an ML model of a learned potential gives a-Si0.5Sr0.26Sc0.18Ti0.06O1.326N0.216 a density of 3.34 g/cm³. an ML model of a learned potential predicts that a-Si0.93Al0.07O1.045N0.614 has a density of 2.62 g/cm³. an ML model of a learned potential gives amorphous Si58La42 oxynitride with 40% N a density of 4.59 g/cm³. an ML model of a learned potential gives amorphous Y51Al37La9Si3 oxide a density of 4.48 g/cm³. an ML model of a learned potential predicts that amorphous Ge22Sb26Se24Te28 has a density of 5.40 g/cm³. an ML model of a learned potential gives a-Ge33Sb5Te19S43 a density of 3.85 g/cm³. an ML model of a learned potential predicts that amorphous As20Sb12Ge19Te37S12 has a density of 5.04 g/cm³. an ML model of a learned potential gives a-As17Sb4Se79 a density of 4.29 g/cm³. an ML model of a learned potential predicts that a-Ga28Ge17Si10Te45 has a density of 4.90 g/cm³. an ML model of a learned potential predicts that amorphous Si49Y35Ta16 oxynitride with 25% N has a density of 4.63 g/cm³. an ML model of a learned potential predicts that amorphous Sb93Ta7 oxide has a density of 4.59 g/cm³. an ML model of a learned potential predicts that amorphous Se71Al22La7 oxynitride with 20% N has a density of 3.89 g/cm³. an ML model of a learned potential gives a-(SiO2)0.85(TiO2)0.15 a density of 2.28 g/cm³. an ML model of a learned potential predicts that amorphous 61SiO2·22Y2O3·17.1ZrO2 has a density of 3.79 g/cm³. an ML model of a learned potential predicts that a-Ge8As19Te10Se63 has a density of 4.32 g/cm³. an ML model of a learned potential predicts that a-Ge8Si21Te71 has a density of 4.64 g/cm³. an ML model of a learned potential predicts that a-In18Ge47As10S25 has a density of 4.70 g/cm³. an ML model of a learned potential predicts that amorphous 49.4MgO·35.6SiO2·10.9Ta2O5·4Al2O3 has a density of 4.02 g/cm³. an ML model of a learned potential predicts that a-Si0.57Al0.24Y0.19O1.066N0.479 has a density of 3.27 g/cm³. an ML model of a learned potential predicts that amorphous Ge8S92 has a density of 2.09 g/cm³. an ML model of a learned potential gives a-Al15Ge18Se67 a density of 3.88 g/cm³. an ML model of a learned potential gives amorphous Mg39Al33Ti21As7 oxide a density of 3.36 g/cm³. an ML model of a learned potential gives amorphous Si41Y37Sr22 oxide a density of 3.99 g/cm³. an ML model of a learned potential predicts that amorphous 46.8Ta2O5·36.7Sc2O3·16.5SiO2 has a density of 5.69 g/cm³. an ML model of a learned potential gives a-Ga11Te67S22 a density of 5.13 g/cm³. an ML model of a learned potential gives a-Y0.39Si0.36Ti0.25O1.523N0.188 a density of 4.04 g/cm³. an ML model of a learned potential gives amorphous 98SiO2·2Ta2O5 a density of 2.39 g/cm³. an ML model of a learned potential predicts that a-Si0.64Al0.3Y0.06O1.487N0.222 has a density of 2.68 g/cm³. an ML model of a learned potential gives a-Ge0.59Ta0.22Y0.19O1.516N0.333 a density of 5.08 g/cm³. an ML model of a learned potential gives amorphous 53.1SiO2·42.7MgO·4.2Y2O3 a density of 2.83 g/cm³. an ML model of a learned potential predicts that amorphous 85.7SiO2·11.4Y2O3·2.9Sc2O3 has a density of 2.82 g/cm³. an ML model of a learned potential gives amorphous 53.2TiO2·15.6Ta2O5·31.2SiO2 a density of 4.39 g/cm³.